{"compound": "tetragonal Sr2Ge3O4Cl2 (211) surface", "space_group": "#139", "system": "from the bulk band edges", "method": "ML-r²SCAN", "ionization potential [eV]": 4.40}
{"compound": "melt-quenched amorphous Al0.47Hf0.31Sn0.22O0.77N0.66", "method": "ML-r2SCAN+rVV10", "remark": "a learned potential made the glass", "formation energy [eV/atom]": -2.17}
{"compound": "cubic Ag", "space_group": "#225", "system": "dilute-limit V incorporation", "method": "ML-r²SCAN", "heat of solution from its element [eV]": 1.01}
{"compound": "Bi", "space_group": "C2/m", "system": "dilute La solute", "method": "ML-r2SCAN+rVV10", "heat of solution from its element [eV]": -1.79}
{"compound": "In0.375Al0.625As0.75P0.25/AlSb on InP(001)", "method": "ML-HSE06 + SOC", "remark": "this method failed a lab check", "electron barrier from the first layer into the second [eV]": 0.12}
{"compound": "melt-quenched amorphous B0.74H0.26 (2.362 g/cc)", "method": "ML-r2SCAN+rVV10", "remark": "a learned potential made the glass", "formation energy [eV/atom]": 0.20}
{"compound": "trigonal WSc7N9", "space_group": "#149", "method": "ML-HSE06", "electronic permittivity": 8.8}
{"compound": "Ba4Ga2O7", "space_group": "P21/c", "system": "K on Ba's site, in the growth that favours it most", "method": "ML-r2SCAN with HSE06 band edges", "remark": "further charges may be stable", "formation energy with Fermi level in mid gap [eV]": -0.53}
{"compound": "monoclinic Ca2SrZn3S6", "space_group": "#12", "method": "ML-r2SCAN+rVV10", "remark": "without LO-TO splitting", "highest zone-center phonon frequency [cm⁻¹]": 359}
{"compound": "InGaAs2 (110) covered by MgRh", "method": "ML-r²SCAN", "interface energy [J/m²]": 0.10}
{"compound": "melt-quenched amorphous Sn0.54In0.27Ga0.19O1.77", "method": "ML-r2SCAN with HSE06's shift", "remark": "a learned potential made the glass; this method failed a lab check", "predicted Tauc gap [eV]": 2.26}
{"compound": "monoclinic IrLiFr3O4", "space_group": "#15", "method": "ML-r²SCAN", "static dielectric constant": 11.6}